| Formula | Symmetry | System | Functional | Remark | Result |
|---|---|---|---|---|---|
| Ba4CaCu2V4F28 | C2, monoclinic | - | ML-r2SCAN+U+rVV10 | - | predicted band gap E_g 0.7 eV |
| Ge0.09Si0.09Te0.82 glass | - | - | an ML model of a learned potential | - | ρ_mass 5.2 g/cm³ |
| Sn0.44Zn0.29In0.27O1.57 glass | - | - | ML-r2SCAN | a learned potential made the glass | static relative permittivity ε_r 15 |
| amorphous In70Zn16Sn14 oxide | - | - | ML-r2SCAN+rVV10 | a learned potential made the glass | mass density ρ_m 6.7 g/cm³ |
| TiMnY2 | Fm-3m, cubic | neutral vacancy on the manganese sublattice, manganese chemical potential at its upper limit | ML-r2SCAN | - | ΔE_f 0.8 eV |
| Mn2Ru6N(01-11) | P-3m1, trigonal | - | ML-r2SCAN | - | work function Φ 4.7 eV |
| TiN (001)/Al2O3 (01−12) (corundum type) | - | - | ML-r2SCAN+rVV10 | this method failed a lab check | W_sep 1.1 J/m2 |
| Li7Ag2As3 | P63cm | - | ML-r2SCAN+rVV10 | - | formation energy -0.6 eV atom⁻¹ |
| TaPt3/AlGaN2 (000-1) Schottky junction | - | - | ML-r2SCAN | - | energy per unit interface area 2.1 J/m2 |
| Ca2AgIn3 | Pmm2, orthorhombic | - | ML-r2SCAN | - | shear modulus 27 GPa |
| Fe0.77Ta0.13W0.1 glass | - | - | ML-r2SCAN | a learned potential made the glass | E_form 0.2 eV atom⁻¹ |
| Tl3BiCl6 | P42/m | - | ML-r2SCAN+rVV10 | - | formation energy -1.2 eV atom⁻¹ |
| Pd2Au3(013) | Immm, orthorhombic | - | ML-r2SCAN | - | work function Φ 5.2 eV |
| CuAl2Si2S7Br2 | Pnma, orthorhombic | - | ML-r2SCAN and HSE06 | - | static dielectric constant 6.0 |
| BiTcVO6 | P21212 | - | an ML model of an optimally tuned hybrid with spin-orbit coupling | - | predicted band gap E_g 1.9 eV |
| CaAg3In3 | Pmmn, orthorhombic | - | ML-r2SCAN | - | shear modulus 22 GPa |
| NiAl (110) contact to ML arsenene | - | - | ML-r2SCAN+rVV10 | - | unrelaxed interfacial cleavage energy 1.1 J/m2 |
| SrTiSi3O9 | P-6c2, hexagonal | absolute temperature 300 K | ML-r2SCAN | - | lattice thermal conductivity without isotope scattering 3.1 W/mK |
| SrHf2C3(01-11) | P-3m1, trigonal | - | ML-RPBE | - | ΔE_H (RPBE) -1.0 eV |
| CaTa4As5 | R-3m, rhombohedral | - | ML-PBEsol | - | shear modulus 67 GPa |
| amorphous SiO2/HfO2 with an oxide layer of 75% Rb and 25% Nd | - | - | ML-r2SCAN | a learned potential made the glass; this method failed a lab check; the HfO2 is largely crystalline | V_t shift -1.77 V |
| NbV2Mg2 | R-3m, rhombohedral | - | ML-r2SCAN | - | plasma energy 3.1 eV |
| EuAmHf2Al3O10 | Cmcm | - | ML-HSE06 | - | predicted band gap E_g 1.5 eV |
| Mo2CuSi2(20-1) | C2/m, monoclinic | - | ML-r2SCAN+rVV10 | - | surface formation energy 2.3 J/m2 |
| Mg (0001)/tugarinovite-type WO2 (111) | - | - | ML-r2SCAN+rVV10 | this method failed a lab check | W_sep 1.6 J/m2 |
| bilayer ThTe2Br2 | - | - | ML-r2SCAN+rVV10 | this method failed a lab check | work of separation W_sep 0.23 J/m2 |
| Zn3TeMo2O12 | P2/c | Zn and Mo on each other's sites, charge: 0 | ML-r2SCAN | - | site-exchange energy for two neighboring atoms 3.4 eV |
| Li2CdCl4 | P21/c, monoclinic | - | ML-HSE06 | - | electronic dielectric constant 2.8 |
| SrxPb1−xSnO3 (x = 0.5)/LaScO3 heterostructure (substrate: Ba0.5Sr0.5TiO3(001)) | - | - | an ML model of a dielectric-dependent hybrid with spin–orbit coupling | this method failed a lab check | conduction band lineup (second layer measured from the first layer) 2.3 eV |
| amorphous Si76B13Y11 oxynitride with 60% N | - | - | ML-r2SCAN with HSE06's shift | a learned potential made the glass; this method failed a lab check | predicted optical gap E_opt from Tauc extrapolation 4.6 eV |
| FeGa2S2(PS4) | C2, monoclinic | (201)-oriented surface | ML-r2SCAN | - | ionisation energy 5.8 eV |
| K3GaF6 (potassium hexafluorogallate) | P21/c, monoclinic | (010)-oriented surface, from the bulk band edges | ML-r2SCAN | - | ionisation energy 8.5 eV |